Surrogate-model predictions

According to ML-r2SCAN meta-GGA, migration of the cobalt interstitial in germanium dioxide [P3₁21, no. 152] (α-quartz, q = +1) has a migration barrier of 0.31 eV.